Estimated by a model fitted to DFT

Q: What does ML-estimated r2SCAN give for S on F moving with a neighbouring V_F carrying total charge +2 in CaF2 (fluorite-type)?
A: The kinetic barrier to long-range diffusion is 1.8 eV.

Task: estimate the ML-r2SCAN result for Pt(i), q = +1 in ZnTe [F-43m] (zinc-blende).
Answer: migration barrier 0.41 eV

Task: estimate the ML-r2SCAN result for the +2 state of the Hf interstitial in SnO2 (rutile).
Answer: diffusion barrier 1.88 eV

Q: What does estimated HSE06 give for interstitial Re in the 0 charge state in SiGe (ordered zinc-blende)?
A: The diffusion barrier is 1.31 eV.

Q: What does estimated r2SCAN give for P migration by the interstitial mechanism in WS2 [P63/mmc] (bulk 2H, charge -1)?
A: The activation energy for migration is 1.08 eV.

Task: estimate the ML-estimated r2SCAN result for the -1 state of Ti_Si + V_Si complex in silicon.
Answer: migration barrier 1.79 eV

Q: What does ML-predicted HSE06 give for Fe_Be–V_Be pair carrying total charge -2 in wurtzite BeO?
A: The rate-limiting migration barrier is 2.13 eV.

Q: What does surrogate HSE06 give for Cr in interstitial configuration with charge +2 in ZnO [P63mc] (wurtzite)?
A: The migration barrier is 0.86 eV.